Machine-learning estimates, not calculations

Crystal	Theory	Remark	Separation work [J/m2]
cubic Rh₂P(111)/cubic ZnSe(110) stack	ML-r2SCAN+rVV10	this method failed a lab check: work of separation	0.93
cubic ZrIr₃(100)/tetragonal Rb₂HgO₂(001) stack	ML-r2SCAN+rVV10	this method failed a lab check: work of separation	1.36